Estimates, from a fitted model

For each compound: ML-estimated refractive index; ML-estimated Debye temperature [K]
CsAgC2N2 [R-3, rhombohedral], 1.52 131
Lu2AgSe4, 2.77 175
Cs2SmO4N, 1.75 195
BaNbCO4 [P21/c], 2.06 352
KFe2H3W2O10, 1.90 316
Zn0.9Fe0.1S, 2.37 334
Ca4GdNd3O10 [Cm, monoclinic], 1.98 429
(NH4)2CoCl4 [P4/mmm, tetragonal], 1.67 301